Estimated by a model fitted to DFT

1. Pm-3n Nb3Sn(110) on Pm-3m VTc(110): surrogate r²SCAN+rVV10 work of separation 5.03 J/m²
2. rhombohedral NaRhO2(0001) on orthorhombic Na2PtO2(011): surrogate r²SCAN+rVV10 work of separation 1.52 J/m²
3. hexagonal LiPd(10-11) on face-centered cubic Au(111): surrogate r²SCAN+rVV10 work of separation 2.45 J/m²
4. I4/mcm CuAl2(110) on Pm-3m BaZrO3(110): surrogate r²SCAN+rVV10 (remark: this method failed a lab check: work of separation) work of separation 1.58 J/m²